1. Si(100) contacted by Co, with segregated Ca: ML-r²SCAN interfacial energy 0.65 J m⁻²